Surrogate-model predictions

When Pm-3n W (100)/Fm-3m NdTe (100) is calculated with ML-r2SCAN+rVV10, the work of separation is 2.27 J/m².
When the interface between Pd (001) and Pd2Si (11−21) is calculated with ML-r2SCAN+rVV10 (remark: this method has passed no lab check, and failed one on pairs that react), the work of separation is 3.64 J/m².
When I41/amd YSi2 (103)/Cmcm ScGe2 (001) is calculated with ML-r2SCAN+rVV10, the work of separation is 1.64 J/m².
We ran ML-r2SCAN+rVV10 on P-3m1 PtTe2(0001) on Fm-3m LuN(100) (remark: this method failed a lab check: work of separation) and found that its work of separation is 0.84 J/m².
When Cmcm TiSi2 (001)/R-3m BaNiF6 (10-10) is calculated with ML-r2SCAN+rVV10 (remark: this method failed a lab check: work of separation), the work of separation is 2.01 J/m².
When Ni(111) on B-ended MgB2(0001) (aluminium diboride structure) is calculated with ML-r2SCAN+rVV10 (remark: this method has passed no lab check, and failed one on pairs that react), the work of separation is 5.08 J/m².
When Pm-3m LiTl(110) on Pnma Ni2Si(101) is calculated with ML-r2SCAN+rVV10, the work of separation is 2.07 J/m².
When R-3m PdCoO2 (0001)/Fm-3m PbSe (111) is calculated with ML-r2SCAN+rVV10 (remark: this method failed a lab check: work of separation), the work of separation is 2.2 J/m².
When the interface between Au (001) and Ti-terminated Ti2AlN (0001) is calculated with ML-r2SCAN+rVV10 (remark: this method has passed no lab check, and failed one on pairs that react), the work of separation is 4.43 J/m².
When C2/m TaSb2 (20-1)/Pnnm CaCl2 (100) is calculated with ML-r2SCAN+rVV10 (remark: this method failed a lab check: work of separation), the work of separation is 0.2 J/m².
When Fm-3m AgBr(110) on P-4m2 InGaP2(112) [zincblende (110)] is calculated with ML-r2SCAN+rVV10, the work of separation is 1.16 J/m².
We ran ML-r2SCAN+rVV10 on R-3m As (0001)/Pnma BaCeO3 (010) (remark: this method failed a lab check: work of separation) and found that its work of separation is 0.56 J/m².